Task: estimate the ML-r²SCAN on a learned potential's paths result for vacancy-mediated Ti self-diffusion in Ti2GeC (No. 194) (path: the easiest).
Answer: migration barrier 3.03 eV

Q: What does ML-HSE06 on a learned potential's paths give for Mg diffusing interstitially in MgCd3Te4 (No. 215) (ion charge: 2, path: the easiest)?
A: The migration barrier is 0.75 eV.

Q: What does ML-HSE06 on a learned potential's paths give for Cd migration by the vacancy mechanism in CdGa2SiAs4 (I-42m) (charge: 2, path: the easiest)?
A: The migration barrier is 1.43 eV.

Q: What does ML-r²SCAN+rVV10 on a learned potential's paths give for Se diffusing interstitially in BaNi3Se4 (No. 2) (path: the easiest)?
A: The migration barrier is 0.49 eV.

Task: estimate the ML-r²SCAN on a learned potential's paths result for vacancy-mediated Mo self-diffusion in Mo3Ge (No. 223) (path: the easiest).
Answer: migration barrier 1.64 eV

Task: estimate the ML-r²SCAN on a learned potential's paths result for vacancy-mediated vanadium self-diffusion in PrCuV3 (No. 107) (path: the easiest).
Answer: migration barrier 0.69 eV

Q: What does ML-r²SCAN on a learned potential's paths give for Sr migration by the interstitial mechanism in Sr16Hf17N34 (F-43m) (path: the easiest)?
A: The migration barrier is 1.29 eV.

Task: estimate the ML-r²SCAN on a learned potential's paths result for vacancy-mediated La self-diffusion in La2Hf3GaNi7P9 (No. 119) (path: the easiest).
Answer: migration barrier 3.26 eV

Task: estimate the ML-HSE06 on a learned potential's paths result for vacancy-mediated As self-diffusion in K2LiAs3O9 (No. 201) (ion charge: -1, path: the easiest).
Answer: migration barrier 1.65 eV

Q: What does ML-HSE06 on a learned potential's paths give for vacancy-mediated Ca self-diffusion in SrCaP2O7 (No. 62) (ion charge: 2, path: the easiest)?
A: The migration barrier is 1.48 eV.

Q: What does ML-HSE06 on a learned potential's paths give for vacancy-mediated Rb self-diffusion in Rb2BaPu3O12 (No. 166) (ion charge: -1, path: the easiest)?
A: The migration barrier is 1.05 eV.

Q: What does ML-HSE06 on a learned potential's paths give for O diffusing interstitially in ZnMn6O7 (No. 146) (path: the easiest)?
A: The migration barrier is 0.83 eV.

Q: What does ML-r²SCAN on a learned potential's paths give for Pd migration by the interstitial mechanism in V2Pd9Bi (P4/mmm) (path: the easiest)?
A: The migration barrier is 0.33 eV.

Q: What does ML-r²SCAN on a learned potential's paths give for Ca diffusing interstitially in CaMoO4 (No. 88) (ion charge: 2, path: the easiest)?
A: The migration barrier is 0.49 eV.

Task: estimate the ML-HSE06 on a learned potential's paths result for In diffusing interstitially in Rb3InOS2 (No. 12) (ion charge: 2, path: the easiest).
Answer: migration barrier 0.53 eV

Q: What does ML-r²SCAN on a learned potential's paths give for vacancy-mediated S self-diffusion in HfS2 (No. 225) (ion charge: -2, path: the easiest)?
A: The migration barrier is 1.43 eV.

Q: What does ML-r²SCAN on a learned potential's paths give for S migration by the vacancy mechanism in Ba2MgS3 (C2/c) (charge: -2, path: the easiest)?
A: The migration barrier is 0.97 eV.

Task: estimate the ML-HSE06 on a learned potential's paths result for vacancy-mediated Cs self-diffusion in CsAg2VSe3S (No. 5) (ion charge: 2, path: the easiest).
Answer: migration barrier 0.67 eV

Q: What does ML-r²SCAN on a learned potential's paths give for vacancy-mediated O self-diffusion in CH4LiO3P (No. 10) (ion charge: -2, path: the easiest)?
A: The migration barrier is 0.84 eV.

Task: estimate the ML-r²SCAN+rVV10 on a learned potential's paths result for Cr diffusing interstitially in CaCr3Ga3GeS12 (No. 2) (ion charge: 2, path: the easiest).
Answer: migration barrier 1.27 eV

Q: What does ML-r²SCAN+rVV10 on a learned potential's paths give for B diffusing interstitially in LaBeB3O7 (No. 7) (ion charge: 2, path: the easiest)?
A: The migration barrier is 0.91 eV.

Q: What does ML-r²SCAN+rVV10 on a learned potential's paths give for vacancy-mediated Y self-diffusion in Y5In3S (No. 193) (path: the easiest)?
A: The migration barrier is 1.05 eV.

Task: estimate the ML-r²SCAN on a learned potential's paths result for O diffusing interstitially in V2SiO4 (No. 65) (ion charge: -2, path: the easiest).
Answer: migration barrier 0.81 eV

Task: estimate the ML-r²SCAN on a learned potential's paths result for vacancy-mediated Fe self-diffusion in Fe2S3 (No. 60) (ion charge: 3, path: the easiest).
Answer: migration barrier 1.06 eV

Q: What does ML-HSE06 on a learned potential's paths give for Pb migration by the vacancy mechanism in RbPbTaS4 (P21/m) (charge: 2, path: the easiest)?
A: The migration barrier is 0.95 eV.

Task: estimate the ML-r²SCAN+rVV10 on a learned potential's paths result for vacancy-mediated Mg self-diffusion in chalcopyrite MgGeSb2 (ion charge: 2, path: the easiest).
Answer: migration barrier 0.72 eV

Task: estimate the ML-HSE06 on a learned potential's paths result for Pd migration by the vacancy mechanism in Pd(NO3)2 (P21/c) (charge: 2, path: the easiest).
Answer: migration barrier 1.55 eV

Task: estimate the ML-r²SCAN+U on a learned potential's paths result for Gd diffusing interstitially in Gd4Zn3O8 (No. 139) (ion charge: 3, path: the easiest).
Answer: migration barrier 2.50 eV

Q: What does ML-r²SCAN on a learned potential's paths give for vacancy-mediated Li self-diffusion in Li2SbNbO6 (No. 146) (ion charge: 1, path: the easiest)?
A: The migration barrier is 1.33 eV.

Q: What does ML-r²SCAN on a learned potential's paths give for vacancy-mediated O self-diffusion in SrCu3O3 (No. 178) (path: the easiest)?
A: The migration barrier is 0.85 eV.

Q: What does ML-r²SCAN+U on a learned potential's paths give for Al migration by the vacancy mechanism in AlWO4 (Cmmm) (charge: 3, path: the easiest)?
A: The migration barrier is 1.98 eV.

Task: estimate the ML-r²SCAN on a learned potential's paths result for vacancy-mediated Sn self-diffusion in Sc5Sn4C2 (No. 70) (path: the easiest).
Answer: migration barrier 0.77 eV